Within ML-r2SCAN with HSE06 band edges, Zr₅Ge₃ on top of boron arsenide (110) (remark: this method failed a lab check) is found to have an n-type SBH of 1.35 eV.
CaAg on top of germanium(110) was studied in ML-r2SCAN with HSE06 band edges (remark: this method failed a lab check), where its n-type SBH equals 0.56 eV.
Within ML-r2SCAN with HSE06 band edges, VZn3 on 3C-SiC(001) (remark: this method failed a lab check) is found to have an n-type SBH of 0.42 eV.
Within ML-r2SCAN with HSE06 band edges, ScRe₂ on top of β-Ga₂O₃(100) (remark: this method failed a lab check) is found to have an n-type SBH of 0.16 eV.
Within ML-r2SCAN with HSE06 band edges, VCoSi on top of zinc sulfide (001) (remark: this method failed a lab check) is found to have an n-type SBH of 1.32 eV.
MoP on GaN(000-1) was studied in ML-r2SCAN with HSE06 band edges (remark: this method failed a lab check), where its n-type SBH equals -0.13 eV.
Within ML-r2SCAN with HSE06 band edges, RhGa on H-terminated diamond(111) (remark: this method failed a lab check) is found to have an n-type SBH of 4.76 eV.
Within ML-r2SCAN with HSE06 band edges, NbPd3 on InGaP2(110) (remark: this method failed a lab check) is found to have an n-type SBH of 0.82 eV.
Within ML-r2SCAN with HSE06 band edges, MgB2 on InAlP2(001) (remark: this method failed a lab check) is found to have an n-type SBH of 0.82 eV.
Within ML-r2SCAN with HSE06 band edges, rhodium ditelluride on top of silicon(100) (remark: this method failed a lab check) is found to have an n-type SBH of 0.55 eV.
Within ML-r2SCAN with HSE06 band edges, Pd₂Ge on top of c-BN(110) (remark: this method failed a lab check) is found to have an n-type SBH of 2.61 eV.
Within ML-r2SCAN with HSE06 band edges, scandium phosphide on top of AlGaSb₂(110) (remark: this method failed a lab check) is found to have an n-type SBH of 0.50 eV.
Within ML-r2SCAN with HSE06 band edges, SrVO₃ on top of 6H-SiC(0001̄) (remark: this method failed a lab check) is found to have an n-type SBH of 2.33 eV.
Sc3In on ZnTe(110) was studied in ML-r2SCAN with HSE06 band edges (remark: this method failed a lab check), where its n-type SBH equals 0.72 eV.
iron on top of 6H-SiC(0001) was studied in ML-r2SCAN with HSE06 band edges (remark: this method failed a lab check), where its n-type SBH equals 1.11 eV.
Within ML-r2SCAN with HSE06 band edges, ZrRu on top of silicon(110) (remark: this method failed a lab check) is found to have an n-type SBH of 0.37 eV.
NiB on α-Ga2O3(11-20) was studied in ML-r2SCAN with HSE06 band edges (remark: this method failed a lab check), where its n-type SBH equals 0.53 eV.
dinickel boride on top of AlGaAs₂(110) was studied in ML-r2SCAN with HSE06 band edges (remark: this method failed a lab check), where its n-type SBH equals 0.82 eV.
Within ML-r2SCAN with HSE06 band edges, titanium monoboride on top of silicon(100), with segregated Ag (remark: this method failed a lab check) is found to have an n-type SBH of 0.39 eV.
zirconium trialuminide on top of InAlAs₂(001) was studied in ML-r2SCAN with HSE06 band edges (remark: this method failed a lab check), where its n-type SBH equals 0.40 eV.
Within ML-r2SCAN with HSE06 band edges, dirhodium phosphide on top of β-Ga₂O₃(100) (remark: this method failed a lab check) is found to have an n-type SBH of 0.84 eV.
Within ML-r2SCAN with HSE06 band edges, lanthanum monogermanide on top of Ga₂AsSb(001) (remark: this method failed a lab check) is found to have an n-type SBH of -0.16 eV.
Ti₃Sb on top of germanium(111) was studied in ML-r2SCAN with HSE06 band edges (remark: this method failed a lab check), where its n-type SBH equals 0.49 eV.
Within ML-r2SCAN with HSE06 band edges, Mo3Ge on c-BN(001) (remark: this method failed a lab check) is found to have an n-type SBH of 3.41 eV.
Within ML-r2SCAN with HSE06 band edges, Yb₃Si₅ on top of aluminum nitride (101̄0) (remark: this method failed a lab check) is found to have an n-type SBH of 2.46 eV.
TaSi2 on AlGaN2(000-1) was studied in ML-r2SCAN with HSE06 band edges (remark: this method failed a lab check), where its n-type SBH equals 0.83 eV.
Within ML-r2SCAN with HSE06 band edges, Pt₂Ga₃ on top of gallium arsenide (100) (remark: this method failed a lab check) is found to have an n-type SBH of 0.74 eV.
V₃Sb on top of zinc oxide (0001) was studied in ML-r2SCAN with HSE06 band edges (remark: this method failed a lab check), where its n-type SBH equals -0.76 eV.
Within ML-r2SCAN with HSE06 band edges, Sc₅Si₃ on top of 3C-SiC(100) (remark: this method failed a lab check) is found to have an n-type SBH of 0.25 eV.
dinickel silicide on top of diamond(110) was studied in ML-r2SCAN with HSE06 band edges (remark: this method failed a lab check), where its n-type SBH equals 4.38 eV.
PdSn₄ on top of 4H-SiC(0001̄) was studied in ML-r2SCAN with HSE06 band edges (remark: this method failed a lab check), where its n-type SBH equals 2.43 eV.
VNi₃ on top of silicon(100), with segregated Pt was studied in ML-r2SCAN with HSE06 band edges (remark: this method failed a lab check), where its n-type SBH equals 0.70 eV.